Machine-learning estimates, not calculations

With ML-r²SCAN+rVV10, we obtain for R-3c LaAlO3(01-12) on Pcca BiGaO3(001) a work of separation of 1.63 J/m². Calculations on the orthorhombic PtGe(101)/3C-Ag(100) interface with ML-r²SCAN+rVV10 yield a work of separation of 2.07 J/m². With ML-r²SCAN+rVV10, we obtain for the rhombohedral B₁₃C₂(0001)/hexagonal Hf(101̄1) interface a work of separation of 5.04 J/m². Calculations on the delafossite PtCoO₂(011̄2)/B2 ThTe(110) interface with ML-r²SCAN+rVV10 yield a work of separation of 2.92 J/m². Calculations on the delafossite PtCoO₂(0001)/trigonal MgI₂(0001) interface with ML-r²SCAN+rVV10 (remark: this method failed a lab check: work of separation) yield a work of separation of 0.91 J/m². With ML-r²SCAN+rVV10, we obtain for the TaN-ended Ta₂N(112̄1) (ε-Fe2N type)–Ce(111) interface (remark: this method has passed no lab check, and failed one on pairs that react) a work of separation of 3.11 J/m². With ML-r²SCAN+rVV10, we obtain for the CrB-type TaB(111)/tetragonal MnF₂(101) interface (remark: this method failed a lab check: work of separation) a work of separation of 1.77 J/m². With ML-r²SCAN+rVV10, we obtain for the 3C-Ag(100)/orthorhombic Ba₃P₄(110) interface (remark: this method failed a lab check: work of separation) a work of separation of 0.96 J/m².